About these data: all values are estimated by a machine-learned model of the named method and are neither calculated nor measured. Some random noise has been added.

Turning to the Co(0001)-on-TiN(110) (rock salt structure) interface carrying 1.3e15 atoms/cm² of N (remark: not checked against measurements), the estimated r2SCAN work of separation (relaxed separated slabs minus the joined interface, per unit area, with the impurity on its preferred side) amounts to 2.5 J/m2.
For the H interstitial at the interface between IrSi and Si(110) (remark: an idealized interface), the dopant segregation energy (positive if the dopant prefers the semiconductor interior to every interface site) expected from estimated r2SCAN is -1.38 eV.
Going by estimated HSE06, the defect binding energy (pair and separate parts all uncharged, positive means bound) for one vanadium atom in an interstitial position as a nearest neighbour of the Mn interstitial in germanium should be 2.43 eV.
The estimated r2SCAN+rVV10 number for the separation energy per unit area (after relaxation, impurity kept on the side that minimizes the energy) of the interface between Rh(001) and ThO2(111) (fluorite structure) containing 1.3e15 atoms/cm² of F (remark: this method failed a lab check: a work of adhesion's change between two substrates) is 1.4 J/m².
Within estimated r2SCAN+rVV10, the relaxed separation energy per unit area for Ga(010) in contact with rhombohedral trifluoride-type AlF3(10-10) across an interface containing P at an areal density of 12.5 nm^-2 (remark: this method failed a lab check: a work of adhesion's change between two substrates) comes to 0.3 J/m2.
In the estimated r2SCAN description of ScGa2 on Si(001) with P substituting for Si at the interface (remark: an idealized interface), the interfacial dopant segregation energy is -0.7 eV.
Question: For zinc-blende InP containing the B interstitial and an interstitial Mo atom as nearest neighbours, what is the neutral-state binding energy in estimated HSE06? Answer: about 2.5 eV.
Going by estimated HSE06, the pair dissociation energy (energy needed to split the neutral pair into isolated neutral defects) for N at a site normally held by S and the Al adatom on neighbouring sites in monolayer WS2 should be 3.1 eV.
The separation energy per unit area (after relaxation, impurity kept on the side that minimizes the energy) obtained with estimated r2SCAN+rVV10 for MgB-ended aluminium diboride-type MgB2(10-14) covered first with 0.12 ML of Si and then with Al(111) (remark: this method has passed no lab check, and failed one on pairs that react) is 2.0 J/m2.
With estimated r2SCAN, the work of separation (relaxed separated slabs minus the joined interface, per unit area, with the impurity on its preferred side) for Sn(100)/Ga-ended 211 MAX-type Ti2GaC(0001) with Cr at an areal density of 13.3 nm^-2 between film and substrate (remark: not checked against measurements) is 2.5 J/m2.
In the estimated HSE06 description of the F-on-P substitution and Hf at a site normally held by Ga in adjacent positions in the zinc-blende GaP lattice, the defect-pair binding energy (all species neutral, positive for attraction) is 1.0 eV.
The entry for a film of Cr(110) on α-cristobalite-type SiO2(101) with Si at 0.25 monolayer coverage at the interface (remark: this method failed a lab check: a work of adhesion's change between two substrates) records the estimated r2SCAN+rVV10 relaxed separation work as 0.31 J/m².
